Estimates, from a fitted model

Columns: ML-estimated bandgap [eV]; ML-estimated formation enthalpy [eV/atom]; ML-estimated thermal conductivity [W/(m K)]; ML-estimated atomic volume Ω [Å³]; ML-estimated shear modulus G [GPa]
Na0.3Gd0.5Y1.5O2.92 (C2/m) is 5.6, -3.69, 1.94, 14.0, 66
Zn0.2Hg0.8O is 2.1, -0.69, 2.12, 15.2, 17.5
Ti2Ca3O5F4 is 3.6, -3.66, 2.27, 11.9, 53
RbS2 is 2.5, -0.81, 0.88, 30, 6.8
CsGePS4 is 2.9, -0.72, 0.99, 28, 8.5
WNb3Tb3O15 is 3.5, -3.21, 1.81, 12.5, 65
CaMoTeO6 (P-31c) is 3.6, -2.11, 1.80, 14.2, 28.7
ZnNa2Te2 (Ibam) is 2.6, -0.86, 1.09, 29, 10.2
KDy0.99Cs0.01V4O12 is 2.6, -2.66, 2.53, 14.9, 26.2
GdH56C24Cl9O4 is 5.2, -0.37, 2.09, 10.1, 6.1
AgIn5Te2.4Se5.6 is 1.1, -0.52, 1.06, 30, 14.6
MnBr1.5Cl0.5 (P-3m1) is 4.9, -1.33, 1.73, 26, 10.5
InHoO3 (Pnma) is 4.1, -2.91, 5.4, 13.3, 68
AgAsCd3S6 is 2.1, -0.45, 0.69, 23, 16.5
In0.02SPb0.98 is 0.48, -0.51, 1.85, 26, 28.7
Cs3Nb3B2Se12 is 1.6, -0.89, 0.66, 28, 11.1